Estimated by a model fitted to DFT

With ML-r2SCAN+rVV10, we obtain for Fm-3m Al(110) on Fm-3m KH(100) (remark: this method failed a lab check: work of separation) a work of separation of 0.64 J/m². Calculations on MoN (10−11) (δ-MoN type) with a Sr (001) overlayer with ML-r2SCAN+rVV10 (remark: this method has passed no lab check, and failed one on pairs that react) yield a work of separation of 1.92 J/m².